| Formula | Space group | Theory | Js [T] |
|---|---|---|---|
| Bi4Ni6Se19 | I23 | ML-DFT-r2SCAN | 0.017 |
| rhombohedral Y3NiC | R3m, #160 | ML-DFT-r2SCAN | 0.051 |